Neural-network predictions for real and hypothetical materials.

an ML model of the study of adsorption in HSE06+D4 (starting from r²SCAN+rVV10's structures) run on (001)-oriented orthorhombic CuNi(CO)₄ surface [Cmcm] finished: HSE06-D4 adsorption energy of CO = -0.2 eV
an ML model of the study of adsorption in HSE06 (starting from r²SCAN's structures) run on (101̄1)-oriented rhombohedral Rb₃Y₂(BO₃)₃ surface [R3] finished: HSE06 ΔE_ads(F) = 0.1 eV
an ML model of the study of adsorption in HSE06 (starting from r²SCAN's structures) run on (110)-oriented tetragonal Al₂SiSe surface [I4̄2d] finished: energy of adsorption of CO from the Heyd–Scuseria–Ernzerhof (HSE06) functional = -0.5 eV
ML-RPBE run on monoclinic YSc₅C₅ (yttrium scandium carbide) [C2/m], (401̄)-oriented surface finished: O adsorption energy (RPBE) = -2.9 eV
an ML model of the study of adsorption in HSE06 (starting from r²SCAN's structures) run on (210)-oriented delta-Ni₂Si surface finished: energy of adsorption of CH₃ from the Heyd–Scuseria–Ernzerhof (HSE06) functional = 0.5 eV
ML-DFT-r2SCAN run on (101)-oriented tetragonal Si₂₉S surface [I4̄] finished: E_ads(Cl) from r2SCAN = -1.7 eV
an ML model of the study of adsorption in HSE06 (starting from r²SCAN+rVV10's structures) run on tetragonal CuMg₂InS₄ (copper magnesium indium sulfide) [I4̄2m], (112)-oriented surface finished: energy of adsorption of CO from the Heyd–Scuseria–Ernzerhof (HSE06) functional = -0.7 eV
ML-RPBE run on tetragonal LaCoN₃ (lanthanum cobalt nitride) [P4bm], (113)-oriented surface finished: O adsorption energy (RPBE) = -0.1 eV
ML-DFT-r2SCAN run on (111)-oriented cubic Ru-Pd compound RuPd₇ surface [Fm3̄m] finished: E_ads(O) from r2SCAN = 0.2 eV
an ML model of the study of adsorption in HSE06 (starting from r²SCAN's structures) run on (211)-oriented tetragonal Pt-Cu-Zn compound Pt₂CuZn₅ surface [I4/mmm] finished: energy of adsorption of OH from the Heyd–Scuseria–Ernzerhof (HSE06) functional = -0.3 eV
an ML model of the study of adsorption in HSE06+D4 (starting from r²SCAN's structures) run on (100)-oriented α-Tb₂S₃ surface finished: HSE06-D4 adsorption energy of CO = -0.5 eV
an ML model of the study of adsorption in HSE06+D4 (starting from r²SCAN's structures) run on (100)-oriented xenotime-type HoAsO₄ surface finished: adsorption energy of hydrogen from HSE06 with the D4 dispersion correction = 0.7 eV
ML-RPBE run on CeMgAg [P-62m], (20-21) surface finished: RPBE adsorption energy of COOH = -1.9 eV
ML-RPBE run on Zr3BiTe [P21/m], (001) surface finished: H adsorption energy (RPBE) = -0.6 eV
ML-RPBE run on Mg4GaSiSnPd6 [R3m], (10-14) surface finished: H adsorption energy (RPBE) = -0.2 eV
ML-RPBE run on tetragonal ZnGa₂SnP₄ (zinc gallium tin phosphide) [I4̄], (102)-oriented surface finished: N adsorption energy (RPBE) = 0.9 eV
an ML model of the study of adsorption in HSE06+D4 (starting from r²SCAN's structures) run on (100)-oriented tetragonal EuTi₂CrB₂Rh₇ surface [I4mm] finished: adsorption energy of hydrogen from HSE06 with the D4 dispersion correction = -1.1 eV
an ML model of the study of adsorption in HSE06 (starting from r²SCAN's structures) run on (301)-oriented tetragonal Ho-Au-Sn compound Ho₂Au₂Sn surface [P4₂/mnm] finished: energy of adsorption of CO from the Heyd–Scuseria–Ernzerhof (HSE06) functional = -1.0 eV
ML-BEEF-vdW, on RPBE's structures run on Sc4Sb3 [C2/m], (100) surface finished: E_ads(O) from BEEF-vdW = -3.0 eV
ML-RPBE run on triclinic Li₄V₂O₇ (lithium vanadium oxide) [P1̄], (010)-oriented surface finished: O adsorption energy (RPBE) = 3.4 eV
ML-RPBE run on Rb6ScSe3S [I-4m2], (100) surface finished: RPBE adsorption energy of OH = -1.8 eV
ML-RPBE run on (112̄0)-oriented rhombohedral HfAlV₃ZnRu₂ surface [R3m] finished: RPBE adsorption energy of OH = -1.6 eV
ML-RPBE run on (103)-oriented orthorhombic Cu-Ag-Ga compound Cu₆AgGa₆ surface [Immm] finished: RPBE adsorption energy of COOH = -0.2 eV
an ML model of the study of adsorption in HSE06 (starting from r²SCAN's structures) run on SiRuO4 [Cmmm], (010) surface finished: HSE06 ΔE_ads(N) = 2.3 eV